Estimates, from a fitted model

For each compound: ML-estimated hardness [GPa]; ML-estimated thermal conductivity k [W m⁻¹ K⁻¹]; ML-estimated Debye temperature [kelvins]; ML-estimated atomic volume Ω [Å³]; ML-estimated heat of formation [eV/atom]
Ca<sub>2</sub>C<sub>0.48</sub>O<sub>2.52</sub> (space group C2/m), 5.6 4.08 524 13.32 -2.96
Zr2SnSi, 6.4 22.8 374 20.0 -0.85
Mn2BPt2Ir4, 5.6 20.5 313 13.44 -0.31
Cd4S3, 1.24 1.48 211 23.7 -0.59
intermetallic MnAlInCu<sub>5</sub>, 4.47 37.7 328 13.80 -0.11
europium silver chromium sulfide EuAgCrS<sub>3</sub>, 2.32 0.81 243 20.2 -1.22
erbium niobium carbide ErNb<sub>2</sub>C, 5.5 20.8 330 16.93 -0.48
strontium dysprosium silver sulfide SrDyAgS<sub>3</sub>, 2.24 1.20 263 22.9 -1.84